Estimates from a network trained on simulations for real and hypothetical materials:

Compound; Symmetry; Method; Remark; Result
monolayer TiS3 on ZrTe2; -; ML-r2SCAN+rVV10 with HSE06 band edges; this method failed a lab check; Ec − EF at the interface 0.42 eV
trigonal Nb3TeO4Cl3; No. 156; ML-HSE06; -; estimated bandgap 1.32 eV